# Estimates from a network trained on simulations for materials that may not exist (not first-principles results)

When CaAgPoF (space group P4/nmm) is calculated with ML-DFT (r2SCAN), the static permittivity is 20.

We ran ML-r²SCAN+U, with HSE06's ε∞ on LiAcO₂ (space group Pnma) and found that its static permittivity is 22.

When Ba2ScInTe5 (space group Cmc21) is calculated with ML-r²SCAN and r²SCAN+rVV10, the static permittivity is 16.

When NpMnO₆ (space group R3̄) is calculated with ML-r²SCAN+U, the static permittivity is 36.

We ran ML-r²SCAN and HSE06 on TiTcO4 (space group P2/c) and found that its static permittivity is 35.

We ran ML-r²SCAN+rVV10 and PBEsol+U on Y₂MnSe₄ (space group Fd3̄m) and found that its static permittivity is 14.

We ran ML-r²SCAN and HSE06 on Bi₂O(PO₄) (space group Fm3̄) and found that its static permittivity is 33.

We ran ML-r²SCAN and r²SCAN+rVV10 on Y₃AlPo₆ (space group Cmc2₁) and found that its static permittivity is 17.

When SrMg₂Al₂N₄ (space group P4/m) is calculated with ML-r²SCANh, the static permittivity is 15.

We ran ML-r²SCAN+rVV10 on SnBrCl (space group Pnma) and found that its static permittivity is 43.

When Hf6TeSeN12 (space group Cc) is calculated with ML-DFT (r2SCAN), the static permittivity is 27.

We ran ML-DFT (r2SCAN) on BaLuHO2 (space group Imma) and found that its static permittivity is 19.

When BiZnNbO₆ (space group P4̄2₁m) is calculated with ML-r²SCANh, the static permittivity is 40.

When Bi₂SeS₂ (space group C222₁) is calculated with ML-r²SCAN and r²SCAN+rVV10, the static permittivity is 70.

When CaTiVAsO8 (space group R3c) is calculated with ML-DFT (r2SCAN), the static permittivity is 22.

When Rb₂Si₂O₅ (space group C2/c) is calculated with ML-DFT (r2SCAN), the static permittivity is 6.0.